Machine-learning estimates, not calculations

P63/mmc C(0001) on Cmcm NiB(111) was studied in surrogate r²SCAN+rVV10, where its work of separation equals 0.4 J/m². Within surrogate r²SCAN+rVV10, Pm-3m LaPd3(111) on P-3m1 NiTe2(0001) is found to have a work of separation of 1.6 J/m². Fm-3m HgF2(111) on Pmc21 InGaN2(100) [wurtzite (11-20)] was studied in surrogate r²SCAN+rVV10, where its work of separation equals 1.97 J/m². Within surrogate r²SCAN+rVV10, V3B2 (201) [P4/mbm] on NbRh3 (100) [Pm-3m] is found to have a work of separation of 5.1 J/m². AgInTe2 (001) [I-42d] on RbAu (100) [Pm-3m] was studied in surrogate r²SCAN+rVV10, where its work of separation equals 0.84 J/m². Pnma Co2Si(001) on I4/mmm VNi3(001) was studied in surrogate r²SCAN+rVV10, where its work of separation equals 5.18 J/m². Within surrogate r²SCAN+rVV10, SrN2O6 (100) [Pa-3] on La2Sn2O7 (100) [Fd-3m] is found to have a work of separation of 0.79 J/m². Within surrogate r²SCAN+rVV10, Co (111) [Fm-3m] on Mg (10-11) [P63/mmc] is found to have a work of separation of 2.72 J/m². Within surrogate r²SCAN+rVV10, Mo2B (001) [I4/mcm] on NdS (100) [Fm-3m] is found to have a work of separation of 2.59 J/m². Within surrogate r²SCAN+rVV10, Cmc21 WP2(010) on P4132 Mo3Al2C(100) is found to have a work of separation of 2.72 J/m². Pnma NdBO3(101) on P42/mcm AgTaF6(001) was studied in surrogate r²SCAN+rVV10, where its work of separation equals 1.02 J/m². Within surrogate r²SCAN+rVV10, NbPd3 (001) [I4/mmm] on Si3N4 (10-10) [P31c] (remark: this method failed a lab check: work of separation) is found to have a work of separation of 3.09 J/m². Fm-3m HoTe(100) on I-42d MgGeAs2(001) was studied in surrogate r²SCAN+rVV10 (remark: this method failed a lab check: work of separation), where its work of separation equals 1.12 J/m². Pa-3 PdAs2(110) on Im-3m Na(110) was studied in surrogate r²SCAN+rVV10, where its work of separation equals 1.34 J/m². Within surrogate r²SCAN+rVV10, HoTe (100) [Fm-3m] on BaNiO3 (11-20) [P63/mmc] (remark: this method failed a lab check: work of separation) is found to have a work of separation of 2.34 J/m². Within surrogate r²SCAN+rVV10, Gd2BiO2 (001) [I4/mmm] on PtCoO2 (01-12) [R-3m] is found to have a work of separation of 3.42 J/m². Im-3m K(100) on F-43m BeS(100) was studied in surrogate r²SCAN+rVV10 (remark: this method failed a lab check: work of separation), where its work of separation equals 0.94 J/m². Within surrogate r²SCAN+rVV10, Be(0001) on HfO2(100) (polar orthorhombic hafnia structure) (remark: this method failed a lab check: a work of adhesion's change between two substrates) is found to have a work of separation of 1.17 J/m². 6H SiC (0001)A on CaH2 (001) [Pnma] was studied in surrogate r²SCAN+rVV10, where its work of separation equals 1.88 J/m². CsAu (110) [Pm-3m] on BaBiO3 (111) [C2/m] was studied in surrogate r²SCAN+rVV10, where its work of separation equals 0.71 J/m². GaN (11−20) with a Rh (001) overlayer was studied in surrogate r²SCAN+rVV10 (remark: this method failed its lab check), where its work of separation equals 2.62 J/m². Cmcm Hf3AlN(021) on Fm-3m RbBr(100) was studied in surrogate r²SCAN+rVV10 (remark: this method failed a lab check: work of separation), where its work of separation equals 0.51 J/m². Au (110) [Fm-3m] on CoO (100) [Fm-3m] was studied in surrogate r²SCAN+rVV10 (remark: this method failed a lab check: work of separation), where its work of separation equals 1.28 J/m². Within surrogate r²SCAN+rVV10, InTe (111) [Fm-3m] on BaMg2As2 (0001) [P-3m1] (remark: this method failed a lab check: work of separation) is found to have a work of separation of 0.68 J/m². Within surrogate r²SCAN+rVV10, WO2 (100) with a Pt (001) overlayer (remark: this method has passed no lab check, and failed one on pairs that react) is found to have a work of separation of 2.26 J/m². BaNb7O9 (001) [P4/mmm] on CuAl (001) [C2/m] was studied in surrogate r²SCAN+rVV10, where its work of separation equals 1.49 J/m². Ni3Se2 (10-11) [R32] on CsBr (110) [Pm-3m] was studied in surrogate r²SCAN+rVV10 (remark: this method failed a lab check: work of separation), where its work of separation equals 0.35 J/m². Zn (0001) [P63/mmc] on Nb2B3 (111) [Cmcm] was studied in surrogate r²SCAN+rVV10, where its work of separation equals 2.38 J/m². Within surrogate r²SCAN+rVV10, Pm-3m ThRh3(110) on I41/a BaWO4(001) (remark: this method failed a lab check: work of separation) is found to have a work of separation of 1.01 J/m². P63/mmc Ti2AlC(0001) on Pm-3m TiTc(110) was studied in surrogate r²SCAN+rVV10, where its work of separation equals 4.77 J/m². Im-3m Li(100) on Pm-3m ErMg(110) was studied in surrogate r²SCAN+rVV10, where its work of separation equals 1.34 J/m². Within surrogate r²SCAN+rVV10, NbAu2 (10-11) [P6/mmm] on ZrGe2 (010) [Cmcm] is found to have a work of separation of 3.1 J/m².